Sc₅RhPd₂ (space group Immm, orthorhombic) by ML-r²SCAN => bulk elastic modulus 95 GPa
Mn₆Al₂Fe₂Si₂PtRh₂₇ (space group Cmmm, orthorhombic) by ML-r²SCAN => bulk elastic modulus 229 GPa
NiMoO₄ (space group P2/c, monoclinic) by ML-r2SCAN+U => bulk elastic modulus 165 GPa
Ca₅Gd₄Ru₃O₂₀ (space group P-1, triclinic) by ML-r²SCAN => bulk elastic modulus 130 GPa
Sc₃GeRu₄ (space group I4/mmm, tetragonal) by ML-r²SCAN => bulk elastic modulus 176 GPa
TiPd₅Cu₄ (space group P4/mmm, tetragonal) by ML-r²SCAN => bulk elastic modulus 175 GPa
Y₄SiSe₃ (space group Cmmm, orthorhombic) by ML-r2SCAN+D4 => bulk elastic modulus 78 GPa
TeSbS2 (space group R3m) by ML-r²SCAN => bulk elastic modulus 27.9 GPa